# Properties predicted by machine learning

Within ML-r2SCAN, silver niobate (C2/m, no. 12) (calculated at 300 K) is found to have a percent of heat-carrying phonon scattering due to four-phonon processes of 20.2.
Within ML-r2SCAN+U, potassium vanadyl phosphate (P4/n, no. 85) (calculated at 300 K) is found to have a percent of heat-carrying phonon scattering due to four-phonon processes of 18.3.
In2TaNbO6 (P1, no. 1) (calculated at 300 K) was studied in ML-r2SCAN, where its percent of heat-carrying phonon scattering due to four-phonon processes equals 20.2.
RbPt2S3 (R-3m) (at 300 K) was studied in ML-r2SCAN, where its percent of heat-carrying phonon scattering due to four-phonon processes equals 13.8.
Within ML-r2SCAN+U, AgPtAsO4 (P-1) (at 300 K) is found to have a percent of heat-carrying phonon scattering due to four-phonon processes of 22.1.
P2Te5 (C2/m, no. 12) (calculated at 300 K) was studied in ML-r2SCAN+rVV10, where its percent of heat-carrying phonon scattering due to four-phonon processes equals 13.5.
Al2SnGeTe2As2 (P-1, no. 2) (calculated at 300 K) was studied in ML-r2SCAN+rVV10, where its percent of heat-carrying phonon scattering due to four-phonon processes equals 8.5.
Within ML-r2SCAN+rVV10, MnSe2S6 (R3) (at 300 K) is found to have a percent of heat-carrying phonon scattering due to four-phonon processes of 6.9.
RbFe2Se3 (Cmcm) (at 300 K) was studied in ML-r2SCAN+rVV10, where its percent of heat-carrying phonon scattering due to four-phonon processes equals 23.0.
Ca2InAlS5 (Cmc2_1, no. 36) (calculated at 300 K) was studied in ML-r2SCAN+rVV10, where its percent of heat-carrying phonon scattering due to four-phonon processes equals 14.3.
Within ML-r2SCAN+U, Ni2GeO4 (Fd-3m) (at 300 K) is found to have a percent of heat-carrying phonon scattering due to four-phonon processes of 2.98.
NbO(AsO4) (P21/c) (at 300 K) was studied in ML-r2SCAN+rVV10, where its percent of heat-carrying phonon scattering due to four-phonon processes equals 8.1.